Machine-learning estimates for possibly hypothetical materials

Calculations on cubic InRa2Se6Ti [#225] with ML-r2SCAN meta-GGA yield a colour parameter L* of 64.

Calculations on orthorhombic CuIn4Rh [#63] with ML-r2SCAN meta-GGA yield a colour parameter L* of 84.

Calculations on tetragonal Bi2HfNbPd2 [#122] with ML-r2SCAN meta-GGA yield a colour parameter L* of 75.

Calculations on NiCrZn [Amm2] with ML-r2SCAN meta-GGA yield a colour parameter L* of 80.

With ML-r2SCAN meta-GGA, we obtain for BaRuPd2Ga4 [R-3m] a colour parameter L* of 76.

Calculations on hexagonal BaIr3Si2 [#191] with ML-r2SCAN meta-GGA yield a colour parameter L* of 81.

With ML-r2SCAN meta-GGA, we obtain for orthorhombic Co3Ge2Rh4Si2 [#71] a colour parameter L* of 77.

Calculations on tetragonal Co2Ge2Sc [#139] with ML-r2SCAN meta-GGA yield a colour parameter L* of 72.